- FeGa2Pt (space group I-4, #82), (102) slab: ML-r2SCAN meta-GGA vacuum work function 4.56 eV
- NaErO2 (space group R-3m, #166): ML-r2SCAN meta-GGA bulk modulus B_0 98 GPa
- VTa8 (space group I4/mmm, #139): ML-r2SCAN meta-GGA E_f 0.02 eV per atom
- Mg2AsPO7 (space group Cm): ML-r2SCAN meta-GGA (remark: without LO-TO splitting) top zone-centre optical mode 1104 1/cm
- Zn2Ga2N3F19 (space group Cmcm, #63): ML-r2SCAN meta-GGA bulk modulus B_0 27.9 GPa
- Ge7Zr3O20 (space group P-1), (10-1) surface: an ML model of the study of adsorption in HSE06+D4 (starting from r2SCAN's structures) oxygen adsorption energy E_ads at the HSE06-D4 level 3.41 eV
- glassy Ge16Sb10Te74 (at.%): ML-HSE06 hybrid DFT (remark: a learned potential made the glass) estimated E_gap (excl. tail states) 1.19 eV
- Sc5VTe6Se (space group P-3m1, #164): ML-r2SCAN+rVV10 G-modulus 37.9 GPa
- Rb2PtHg (space group P-3m1, #164), (0001) slab: ML-RPBE ΔE_N (RPBE) 1.66 eV
- Mo4AsC2 (space group Cmcm): ML-r2SCAN meta-GGA estimated band gap 0.00 eV
- SrTe2 (space group I4/mcm, #140), interstitial Sr diffusion, ion charge: 2, path: the easiest: ML-HSE06 on a learned potential's paths migration barrier 0.19 eV
- F in Ag at 600 K: ML-r2SCAN meta-GGA grain boundary segregation free energy -0.61 eV
- Fm-3m SnTe(111) on C2/m BiS2(10-1): ML-r2SCAN+rVV10 (remark: this method failed a lab check) ideal work of separation (W_sep) 0.56 J/m2
- interface of LaY0.5Al0.5O3 with CaZrO3 (substrate: PrScO3(001)): an ML model of a dielectric-dependent hybrid + spin-orbit coupling (remark: this method failed a lab check) conduction band offset ΔE_c (positive if lower in LaAl0.5Y0.5O3) -1.07 eV
- BaPtIn2Si (space group I4mm, #107): ML-r2SCAN meta-GGA E_f -0.67 eV per atom
- crystalline PdNb in contact with ZrO2: ML-r2SCAN meta-GGA (remark: a learned potential made the glass) unrelaxed W_sep 3.14 J/m2